Surrogate-model predictions

When F on Te's site next to Mg on Cd's site in zinc-blende CdTe (space group F-43m) is calculated with ML-predicted hybrid DFT (HSE06) (remark: shallow levels aren't counted), the transition level below conduction band (+1/-1) is 0.06 eV.

When a defect pair of F at the O position and interstitial Li in alpha-quartz SiO₂ (space group P3₂21) is calculated with estimated hybrid DFT (HSE06), the binding energy (positive if they attract) (F_O(-1) + Li_i(+1) → F_O–Li_i(0)) is 1.76 eV.

When a defect pair of Sb at the Ga position and interstitial Li in β-Ga₂O₃ is calculated with estimated hybrid DFT (HSE06), the binding energy (positive if they attract) (Sb_Ga(+2) + Li_i(+1) → Sb_Ga–Li_i(+3)) is -0.68 eV.

We ran ML-hybrid DFT (HSE06) on C on O's site next to interstitial Be in monoclinic ZrO2 (space group P21/c) and found that its binding energy (positive if they attract) (between neutral defects) is 4.93 eV.

We ran ML-estimated hybrid DFT (HSE06) on a defect pair of Mo at the Ga position and Se at the As position in GaAs and found that its binding energy (positive if they attract) (Mo_Ga(0) + Se_As(+1) → Mo_Ga–Se_As(+1)) is 0.27 eV.

We ran ML-predicted DFT (r2SCAN) on I migration by the vacancy mechanism in Al (space group Fm-3m) (fcc, on Al's site, paired with a vacancy of Al) and found that its migration barrier is 1.02 eV.

We ran ML-estimated hybrid DFT (HSE06) on a defect pair of Ca at the Mg position and S at the O position in MgO (remark: shallow levels aren't counted) and found that its transition level below conduction band (+1/0) is 5.78 eV.

When a defect pair of Hf at the B position and P at the N position in hexagonal BN is calculated with estimated hybrid DFT (HSE06), the binding energy (positive if they attract) (Hf_B(+1) + P_N(+2) → Hf_B–P_N(+3)) is 0.13 eV.

When interstitial Co next to interstitial Fe in diamond cubic Si (space group Fd-3m) is calculated with ML-predicted hybrid DFT (HSE06), the binding energy (positive if they attract) (Fermi level at the valence band's top) is -0.18 eV.

We ran estimated hybrid DFT (HSE06) on a defect pair of N at the O position and interstitial Fe in bixbyite In₂O₃ (space group Ia-3) (remark: shallow levels aren't counted) and found that its transition level above valence band (+3/+2) is 0.66 eV.

When a defect pair of interstitial N and interstitial Na in GaP is calculated with ML-predicted hybrid DFT (HSE06), the binding energy (positive if they attract) (N_i(0) + Na_i(+1) → N_i–Na_i(+1)) is 0.37 eV.

We ran ML-hybrid DFT (HSE06) on a defect pair of an O vacancy and interstitial Na in sapphire (Al₂O₃) and found that its binding energy (positive if they attract) (Fermi level at the valence band's top) is -0.45 eV.